Compound & Space group & Case & Theory & Remark & Result \\
\hline
NaP & P2$_1$2$_1$2$_1$ & oxygen replacing phosphorus & ML-HSE06 & further charges may be stable & transition level ε(+/0) measured from the VBM 0.38 eV \\
AsTeSe & P1 & - & ML-r2SCAN+rVV10 & - & average lattice thermal conductivity κ$_L$ at 300 K without isotope scattering (Boltzmann transport equation, r2SCAN) 0.89 W m⁻¹ K⁻¹ \\